Q: What does an ML model of a learned potential give for amorphous Si81Sc13Sm6 oxide?
A: The mass per unit volume is 2.55 g/cm³.